These notes report only estimates from a machine-learned model of what the named methods would give, not calculations or measurements. Some random noise has been added.

In this work, the best-site segregation energy for the Pt interstitial at the interface that Si(110) forms with PdGa<sub>5</sub> (remark: an idealized interface) at the estimated r²SCAN level is -2.87 eV.
The predicted segregation energy (final minus initial energy as the dopant leaves the semiconductor interior for the best interface site) for interstitial Pt at the Si(001) face beneath a layer of a-Zr<sub>0.6</sub>Tm<sub>0.4</sub>O<sub>1.54</sub>N<sub>0.17</sub> (remark: an idealized interface; a learned potential made the glass), using estimated r²SCAN, is -0.9 eV.
The predicted interface segregation energy (lowest-energy interface site minus semiconductor bulk site) for substitutional Bi at the plane of contact between Pt<sub>5</sub>Ga<sub>3</sub> and Si(001) (remark: an idealized interface), using estimated r²SCAN, is -1.3 eV.
Estimated r²SCAN segregation energy per atom (most stable interface position minus a position inside the semiconductor) for substitutional Bi on the Si site at the boundary between Si(001) and a film of Er (remark: an idealized interface): -3.19 eV.
At the estimated r²SCAN level, the segregation energy per dopant atom for the Hf<sub>5</sub>Ge<sub>3</sub>/Ge(111) heterointerface hosting Zn at an interstitial site (remark: an idealized interface) is -1.3 eV.
In estimated r²SCAN, the segregation energy (negative when the best interface site is more stable than a site inside the semiconductor) associated with interstitial Co at the Yb/SiGe(001) interface (remark: an idealized interface) is about -1.1 eV.
Method: estimated r²SCAN; property: dopant segregation energy (best interface site relative to the semiconductor interior, negative if the interface is preferred); structure: the VGe<sub>2</sub>/SiGe(001) interface with S at an interstitial site (remark: an idealized interface); value: -3.35 eV.
Estimated r²SCAN predicts the solute segregation energy (energy with the dopant at its preferred interface site less that with it in the semiconductor) for an interface between Ca<sub>5</sub>Ge<sub>3</sub> and Si(110) containing a single Cl interstitial (remark: an idealized interface) to be -7.0 eV.
Applied to an interface between NbNi<sub>3</sub> (relaxed from COD 1522733) and Si(111) containing the Ag_i defect (remark: an idealized interface), estimated r²SCAN gives the interface segregation energy (referenced to the dopant inside the semiconductor, negative if the best interface site attracts it) as about -2.2 eV.
Estimated segregation energy (dopant energy at the best interface site minus that inside the semiconductor) for one Ta atom in an interstitial position at the plane of contact between a-Y<sub>0.9</sub>Hf<sub>0.1</sub>O<sub>1.55</sub> and SiGe<sub>3</sub>(001) (remark: an idealized interface; a learned potential made the glass) (estimated r²SCAN): -4.1 eV.
This section concerns an extra Ta atom between lattice sites located at the Ge(110)/La boundary (remark: an idealized interface), whose dopant segregation energy in estimated r²SCAN is -2.6 eV.
The segregation energy (energy change on moving the dopant from inside the semiconductor to its most stable interface site) that estimated r²SCAN assigns to a single Ta interstitial at the interface that SiGe(110) forms with TiRh<sub>3</sub> (relaxed from COD 1537861) (remark: an idealized interface) is -1.51 eV.
Evaluating the dopant segregation energy for the Sb-on-Si substitution where Bi meets Si(001) (remark: an idealized interface) with estimated r²SCAN gives -1.08 eV.
For the bulk-to-interface segregation energy for the LaCu<sub>2</sub>/Ge(110) interface with N on a host lattice site (remark: an idealized interface), the estimated r²SCAN value is -1.9 eV.
The estimated r²SCAN number for the segregation energy per atom (most stable interface position minus a position inside the semiconductor) of S occupying one Si site at the junction of HfNi<sub>2</sub>Si<sub>2</sub> and Si(001) (remark: an idealized interface) is -1.6 eV.
The estimated r²SCAN functional places the interfacial segregation energy for Ti<sub>2</sub>In<sub>5</sub> on Si(111) with the Ti interstitial at the interface (remark: an idealized interface) at about -1.5 eV.
In estimated r²SCAN, the segregation energy (final minus initial energy as the dopant leaves the semiconductor interior for the best interface site) associated with the Nb<sub>3</sub>Ge/Ge(110) heterointerface hosting interstitial vanadium (remark: an idealized interface) is about -3.7 eV.
Next is the Be (hcp)/Si(110) interface with substitutional C on the Si site (remark: an idealized interface), where estimated r²SCAN puts the segregation energy (best interface site versus semiconductor bulk, negative values favour pile-up) at -0.9 eV.
